Crystal & Symmetry & System & Method & Remark & Result \\
\hline
amorphous Si11Ag4S85 & - & - & ML-r2SCAN with HSE06's shift & a learned potential made the glass; this method failed a lab check & estimated Tauc-plot optical bandgap 2.1 eV \\
RhSbO4 & Cmcm, orthorhombic & (110) surface plane, from the bulk band edges & ML-HSE06 & - & ionization potential (IP) 7.9 eV \\
Ba3Pd2In9 & Immm & (011) surface & ML-r2SCAN & - & E_vac − EF 3.3 eV \\
In3AgP2Se2 & P-4m2, tetragonal & - & ML-r2SCAN+rVV10 & - & average lattice thermal conductivity κL at 300 K without isotope scattering (Boltzmann transport equation, r2SCAN) 1.6 W/m-K \\
Ag (100) on InSe (0001) [P63/mmc] & - & - & ML-r2SCAN+rVV10 & this method failed a lab check & ideal work of separation (W_sep) 0.6 J/m2 \\
AgAs & P212121, orthorhombic & (103) surface plane & ML-r2SCAN & - & surface formation energy 0.5 J/m2 \\
Ru3Y/a-ZrO2 & - & - & ML-r2SCAN & a learned potential made the glass & work of separation with slabs frozen at the interface geometry 3.3 J/m2 \\
Sc5Mg3 & C2/m & Sc migration by the vacancy mechanism, path: the easiest & ML-r2SCAN on a learned potential's paths & - & migration energy barrier 0.6 eV \\
Pu2PCl2 & R-3m, rhombohedral & - & ML-HSE06 & - & estimated VBM–CBM gap 0.0 eV \\
Sr2La2CuMnO8 & C2/m & (10-1) surface, from the bulk band edges & ML-r2SCAN+U & - & ionization potential (IP) 5.0 eV \\
amorphous Ta15.8Ca12.5Si8.4O52.6N10.8 & - & - & ML-r2SCAN+rVV10 & a learned potential made the glass & volumetric mass density 5.6 g/cm^3 \\
amorphous germanium-antimony-selenium (50 at.% Ge, 17 at.% Sb and 33 at.% Se) & - & - & ML-HSE06 & a learned potential made the glass & estimated energy gap excluding band tails 1.5 eV \\
Rh5Ru4 & P4, tetragonal & - & ML-r2SCAN & - & bulk resistivity at room temperature 14 uOhm cm \\
BaCaSnS4 & Ama2 & (010) surface, from the bulk band edges & ML-HSE06 & - & ionization potential (IP) 5.2 eV \\
Cu3Se2 on AlGaN2(0001) & - & - & ML-r2SCAN & - & interface energy 1.3 J/m2 \\
Ti12AgNa23O36 & P1, triclinic & - & ML-HSE06 & - & E_form -2.5 eV/atom \\
SnIn2CaO6 & R3, rhombohedral & interstitial In diffusion, ion charge: 2, path: the easiest & ML-r2SCAN on a learned potential's paths & - & migration energy barrier 1.4 eV \\
Pd3Hf/a-SiO2 & - & - & ML-r2SCAN & a learned potential made the glass & work of separation with slabs frozen at the interface geometry 0.7 J/m2 \\
NiI2Cl6 & P-31m, trigonal & - & ML-r2SCAN & - & shear modulus of elasticity 6 GPa \\
LaLuO3–KNbO3 heterointerface on a (001) Sr0.5Pb0.5HfO3 substrate & - & - & an ML model of a dielectric-dependent hybrid with spin–orbit coupling & this method failed a lab check & valence-band edge of LaLuO3 above that of KNbO3 0.0 eV \\
monolayer PtTe2 on In(101) & - & - & ML-r2SCAN+rVV10 & - & unrelaxed interfacial cleavage energy 0.6 J/m2 \\
Ir3RbO6 & Cmcm, orthorhombic & (001) surface plane & ML-r2SCAN & - & surface formation energy 0.3 J/m2 \\
amorphous Al13.9Si12.8Zr10.9O51.2N11.2 & - & - & ML-r2SCAN+rVV10 & a learned potential made the glass & energy of formation -2.9 eV/atom \\
TiAl (110) on tetragonal MoO2 (101) & - & - & ML-r2SCAN+rVV10 & this method failed a lab check & ideal work of separation (W_sep) 3.4 J/m2 \\
Al2ZnPt5 & Cmmm, orthorhombic & - & ML-r2SCAN & - & incompressibility 224 GPa \\
a-Hf0.9Si0.1O1.45N0.36/SiGe interface & - & - & ML-r2SCAN with hybrid band edges & a learned potential made the glass; this method failed a lab check & conduction-band edge of Hf0.9Si0.1O1.45N0.36 above that of SiGe 1.7 eV \\
AlZr28Si8Ge7C14 & Pm, monoclinic & - & ML-r2SCAN & - & estimated VBM–CBM gap 0.0 eV \\
CrBi31O32Se16 & Cmm2, orthorhombic & - & ML-r2SCAN & - & E_form -1.0 eV/atom \\
Ti8Pb7CaO24 & Pm-3m, cubic & - & ML-HSE06 & - & estimated VBM–CBM gap 2.8 eV \\
BaGe2As2 & P42mc, tetragonal & - & ML-r2SCAN & without LO-TO splitting & highest phonon wavenumber at q = 0 (without LO–TO splitting) 273 cm-1 \\
amorphous Si22.1Zn9.8Ga5.6O62.5 & - & - & ML-r2SCAN+rVV10 & a learned potential made the glass & Young's modulus of elasticity 68 GPa \\
InSiS3 & R-3, rhombohedral & temperature: 300 & ML-r2SCAN+rVV10 & - & average lattice thermal conductivity κL at 300 K without isotope scattering (Boltzmann transport equation, r2SCAN) 6 W/m-K \\